Estimated by a model fitted to DFT

| Compound | Theory | Remark | Work of separation [J/m²] |
|---|---|---|---|
| Pa(110) (I4/mmm) deposited on Ru(0001) (P6_3/mmc) | surrogate r2SCAN+rVV10 | - | 5.29 |
| ScPt3(100) (Pm-3m) deposited on BaTiO3(100) (P4mm) | surrogate r2SCAN+rVV10 | this method failed a lab check: work of separation | 2.52 |
| Fe(111) (Im-3m) deposited on BAs(111)A (F-43m) | surrogate r2SCAN+rVV10 | this method failed a lab check: work of separation | 3.81 |
| TiW(100) (Fd-3m) [bcc (100)] deposited on GeAsSe(001) (Pnna) | surrogate r2SCAN+rVV10 | this method failed a lab check: work of separation | 2.92 |